Machine-learning estimates, not calculations

At the ML-predicted HSE06 hybrid DFT level, a defect pair of Nb on the Hf site and P on the Hf site (NbHf–PHf) in baddeleyite-type HfO2 (remark: shallow levels aren't counted) shows a double donor level (+2/+1) below E_c of 1.87 eV.

According to surrogate HSE06 hybrid DFT, Cu on Al's site next to Sr on Al's site in alpha-Al2O3 (R-3c) (remark: shallow levels aren't counted) has a donor level (+1/0) below E_c of 7.26 eV.

At the ML-predicted HSE06 hybrid DFT level, S on C's site next to Sb on Si's site in 4H-SiC (P63mc) (remark: shallow levels aren't counted) shows a triple donor level (+3/+2) below E_c of 1.63 eV.

At the estimated HSE06 hybrid DFT level, a defect pair of Ba on the Ga site and Nb on the Ga site (BaGa–NbGa) in alpha-GaN (remark: shallow levels aren't counted) shows a double donor level (+2/+1) below E_c of 2.93 eV.